Estimates for ideal, clean interfaces

ML-r2SCAN+rVV10 predicts that BaNbO3(100)/TeO2(101) (remark: this method failed a lab check: work of separation) has a work per unit area to separate the interface into two free surfaces of 1.83 J m⁻².
ML-r2SCAN+rVV10 predicts that Ag3Sn(001)/PtCoO2(11-20) has a work per unit area to separate the interface into two free surfaces of 1.86 J m⁻².
ML-r2SCAN+rVV10 predicts that YCu5(0001)/Ti(0001) has a work per unit area to separate the interface into two free surfaces of 4.23 J m⁻².
ML-r2SCAN+rVV10 gives SrNbO3(100)/Co2MnGa(110) a work per unit area to separate the interface into two free surfaces of 2.77 J m⁻².
ML-r2SCAN+rVV10 predicts that ScRh3(110)/CaZnF4(001) (remark: this method failed a lab check: work of separation) has a work per unit area to separate the interface into two free surfaces of 1.3 J m⁻².
ML-r2SCAN+rVV10 predicts that KH(110)/trigonal Si3N4(10-10) has a work per unit area to separate the interface into two free surfaces of 1.99 J m⁻².
ML-r2SCAN+rVV10 gives As2Te3(001)/BaWO4(112) a work per unit area to separate the interface into two free surfaces of 0.29 J m⁻².
ML-r2SCAN+rVV10 predicts that TiAl3(112)/MgS(100) (remark: this method failed a lab check: work of separation) has a work per unit area to separate the interface into two free surfaces of 0.93 J m⁻².
ML-r2SCAN+rVV10 predicts that Fd-3m SrPd2(100) on Cmc21 Bi2SiO5(100) (remark: this method failed a lab check: work of separation) has a work per unit area to separate the interface into two free surfaces of 2.49 J m⁻².
ML-r2SCAN+rVV10 predicts that the interface between Ta(110) and KCl(110) (remark: this method failed a lab check: a work of adhesion's change between two substrates) has a reversible work per unit area to separate the interface into two free surfaces of 0.6 J m⁻².
ML-r2SCAN+rVV10 predicts that VIr3(100)/SrHg(100) has a work per unit area to separate the interface into two free surfaces of 3.32 J m⁻².
ML-r2SCAN+rVV10 gives Co2Si(001)/TiIr3(111) a work per unit area to separate the interface into two free surfaces of 4.73 J m⁻².